formula; space group; case; theory; remark; result
LiHg2GaS4(001) surface; I-42m, tetragonal; from the bulk band edges; ML-DFT (r2SCAN); -; ionization energy 5.92 eV
cubic YbPd (111) on orthorhombic Sr2PdO3 (001); -; -; ML-r2SCAN+rVV10; this method failed a lab check; work of separation 1.63 J/m²
Mo (110) in contact with diamond-structured C (001); -; -; ML-r2SCAN+rVV10 with HSE06 band edges; -; electron barrier 4.25 eV
P-3m1 SrMg2Sb2(10-11) on P42/mnm MgTa2O6(100); -; -; ML-r2SCAN+rVV10; this method failed a lab check; work of separation 0.68 J/m²
orthorhombic Ge2ON2 (110)/rhombohedral InSe (0001) junction; -; -; ML-r2SCAN+rVV10 with HSE06 band edges; -; valence offset (film less substrate) -1.34 eV
BaBiO(BO3); Pnma, orthorhombic; (101) surface plane; ML-r2SCAN+rVV10; -; ionization energy 5.64 eV
NbH4ScF4; Pnma; -; ML-r2SCAN+rVV10; -; hole mass 1.88 m_e
Ti5AuIn4; P4/mmm; (103) surface; ML-RPBE; -; adsorption energy of OH by RPBE -1.72 eV
BiHf17Ti6O48; Cm, monoclinic; -; ML-DFT (r2SCAN); -; energy of formation -3.56 eV/atom
Ti2NbSiB3; Pmn21, orthorhombic; -; ML-DFT (r2SCAN); -; estimated band gap 0.00 eV
amorphous La45Ti39Si16 oxide; -; -; an ML model of a learned potential; -; density 5.04 g/cm³
amorphous Si60C23Ca17 oxide; -; -; ML-DFT (r2SCAN); a learned potential made the glass; static dielectric constant 5.30
largely disordered Cd3Nb/Al2O3; -; -; ML-DFT (r2SCAN); a learned potential made the glass; unrelaxed work of separation 1.38 J/m²
Dy5Mn9Si5Ru6; P4/nmm, tetragonal; -; ML-hybrid DFT (HSE06); 4f levels left out; estimated band gap 0.00 eV
Li6TiNb(001) surface; C2, monoclinic; -; ML-DFT (r2SCAN); -; adsorption energy of H by r2SCAN -0.76 eV
CaZn3Ga4Sn3Pt2; P1, triclinic; -; ML-DFT (r2SCAN); -; plasma frequency 4.10 eV
MgSn2Se5; P2/c, monoclinic; -; ML-r2SCAN+rVV10; -; hole mass 0.84 m_e
Zr2SiN(21-30) surface; P63/mmc, hexagonal; -; ML-DFT (r2SCAN); -; work function 3.11 eV
Ta(110) on VN(001) (rock salt structure); -; -; ML-r2SCAN+rVV10; this method failed a lab check; work of separation 3.19 J/m²
β-AlGaO3/β-Al0.5In0.25Ga1.25O3 on β-Al1.25In0.25Ga0.5O3(010); -; -; an ML model of a dielectric-dependent hybrid+SOC; this method failed a lab check; electron barrier from the first layer into the second -0.92 eV
melt-quenched amorphous La–Zr–O (38.1 at.% La, 1.6 at.% Zr and 60.3 at.% O); -; -; ML-DFT (r2SCAN); a learned potential made the glass; static dielectric constant 26.7
TiNbVO6; P21, monoclinic; -; ML-r2SCANh; -; static permittivity 66
Eu3P6O6N8; P-3; (01-11) surface; ML-DFT (r2SCAN); -; ionization energy 2.94 eV
Zn2B3Te4Ir4Pd16; C2/m, monoclinic; -; ML-DFT (r2SCAN); -; estimated band gap 0.00 eV